All results below come from a machine-learned surrogate that estimates what the named method would give; none is a calculation or measurement. Some random noise has been added.

The association energy (neutral pair from neutral constituents, > 0 is attractive) for a complex of substitutional Sr on the Ge site and a Co interstitial (Sr$_\text{Ge}$–Co$_\text{i}$) in zincblende SiGe (F$\bar{4}$3m, an ordered alloy), according to ML-predicted HSE06, is about 2.4 eV.
Based on ML-predicted r2SCAN, the bulk-to-interface segregation energy for Ru on Si(110) with one oxygen atom in an interstitial position at the interface (remark: an idealized interface) is estimated at about -0.7 eV.
Method: ML-predicted HSE06; property: binding energy (positive if they attract) (between neutral defects); structure: vanadium at an interstitial site complexed with substitutional Si on the Al site in aluminum nitride; value: 0.63 eV.
Turning to the In/Si(110) interface with a single zinc interstitial (remark: an idealized interface), the ML-predicted r2SCAN segregation energy (final minus initial energy as the dopant leaves the semiconductor interior for the best interface site) amounts to about -2.3 eV.
The complex binding energy (neutral defects, > 0 is attractive) obtained with ML-predicted HSE06 for interstitial Fe next to interstitial Na in diamond cubic Si (Fd-3m) is about 0.6 eV.
The relaxed separation work (lower of the values for leaving the impurity on the film or on the substrate) that ML-predicted r2SCAN+rVV10 assigns to Cu(111) on anti-CdI2-structured Ta2C(01-12) with chlorine at a coverage of 0.25 ML trapped beneath the film (remark: this method has passed no lab check, and failed one on pairs that react) is 1.23 J/m².
The ML-predicted HSE06 data give the Eb (neutral pair from neutral constituents, positive means attraction) for the Zr–Cd complex (Zr(i)–Cd(Ga)) in GaSb-I as 1.6 eV.
For reference, the ML-predicted r2SCAN relaxed adhesion energy (work per area to split the interface, minimized over which surface keeps the impurity) for anti-CdI2-structured Ta2C(0001) covered first with 0.62 ML of sulfur and then with Li(110) (remark: not checked against measurements) is about 1.0 J/m².
According to ML-predicted r2SCAN+rVV10, the work of separation after relaxation for Au(001) in contact with O-terminated delafossite-structured PtCoO2(0001) across an interface containing fluorine at a dose of 3.7e14 cm^-2 (remark: this method has passed no lab check, and failed one on pairs that react) equals 1.24 J/m².
The ML-predicted r2SCAN number for the relaxed separation energy per unit area of the Mo(110)-on-V-terminated cubic perovskite-structured SrVO3(001) interface carrying chromium at an areal density of 5.7 nm^-2 (remark: not checked against measurements) is 2.69 J/m².
The ML-predicted r2SCAN+rVV10 data give the relaxed separation work (lower of the values for leaving the impurity on the film or on the substrate) for a layer of Ni(111) on a substrate of TaN(001) (rock salt type) with fluorine at a coverage of 2/3 ML sandwiched between them (remark: this method has passed no lab check, and failed one on pairs that react) as 0.92 J/m².
Applied to the Cr_Zr-Pt_Zr complex in baddeleyite (zirconium oxide), ML-predicted HSE06 gives the binding energy (> 0 is attractive) for neutral pair from neutral constituents as 0.7 eV.
As for the nearest-neighbour configuration of the carbon-on-Te substitution and a single hafnium adatom in single-layer MoTe2, the neutral complex binding energy with ML-predicted HSE06 comes out at about 0.5 eV.
ML-predicted HSE06 interstitial-to-cluster binding energy for the dopant-decorated vacancy Sb2V in Ge after capturing interstitial niobium (remark: all defects neutral): 2.4 eV.
